# Values estimated by a neural network for known or invented materials

[ML-r2SCAN] Fe4NPt3 (I4/mmm): unscreened plasma frequency = 3.91 eV
[ML-r2SCAN] Al6PtPd5 (Immm): unscreened plasma frequency = 7.29 eV
[ML-r2SCAN] CuMoTi2 (Fm-3m): unscreened plasma frequency = 4.62 eV
[ML-r2SCAN] Sc10Co6Si5Pd9 (Cm): unscreened plasma frequency = 1.86 eV
[ML-r2SCAN] ZnCuS2 (P2/m): unscreened plasma frequency = 3.14 eV
[ML-r2SCAN] Sr2Zn3In4Ga (P-4m2): unscreened plasma frequency = 5.12 eV
[ML-r2SCAN] Ru2MoZnTa3Tm (Immm): unscreened plasma frequency = 3.33 eV
[ML-r2SCAN] Sr3Mg9TiSbPt5 (P-3m1): unscreened plasma frequency = 2.73 eV
[ML-r2SCAN] Mo3Ca3Sr8Ba6 (I4/mmm): unscreened plasma frequency = 1.54 eV
[ML-r2SCAN] ZnRu6V5 (Cmmm): unscreened plasma frequency = 3.39 eV
[ML-r2SCAN] Ag7Zn (Fm-3m): unscreened plasma frequency = 8.38 eV
[ML-r2SCAN] Cu22In3V7Ca4Sr14 (Pm): unscreened plasma frequency = 1.58 eV